Machine-learning estimates, not calculations

We ran estimated r2SCAN+rVV10 on a Pm-3m YMg(100)/P-3m1 HfS$_2$(0001) stack (remark: this method failed a lab check: work of separation) and found that its work of separation is 2.13 J m-2. When a P6/mmm ZrB$_2$(10-11)/Fddd RuGa$_2$(001) stack is calculated with estimated r2SCAN+rVV10 (remark: this method failed a lab check: work of separation), the work of separation is 3.1 J m-2.